Learned estimates of DFT results for known or invented materials (not calculations):

When Nb2AlC/β-Ga2O3(100) is calculated with ML-r²SCAN with HSE06 band edges (remark: this method failed a lab check), the electron barrier is 0.1 eV.
When BaSi6/AlGaSb2(001) is calculated with ML-r²SCAN with HSE06 band edges (remark: this method failed a lab check), the electron barrier is 0.4 eV.
We ran ML-r²SCAN with HSE06 band edges on YNi on GaSb(001) (remark: this method failed a lab check) and found that its electron barrier is 0.1 eV.
We ran ML-r²SCAN with HSE06 band edges on Nb3Ga2 on AlSb(110) (remark: this method failed a lab check) and found that its electron barrier is 0.9 eV.